Approximate values from a learned model for materials that may not exist (not simulated directly)

According to ML-r2SCAN, ScMgGa<sub>4</sub> [C2/m] has a 11 component of the elastic stiffness tensor in Voigt notation of 121 GPa.